Compound	Space group	Theory	Mean electron effective mass [m_e]
NaLiMgSiS4	P-1, No. 2	ML-r2SCAN+rVV10	0.66
Cs6ThCdTe6	P-3, No. 147	ML-r2SCAN+rVV10	1.34
C2H10P2Br2O4	C2/c, No. 15	ML-r2SCAN+rVV10	1.65
(CS2)(S12)	R-3m	ML-r2SCAN+rVV10	1.43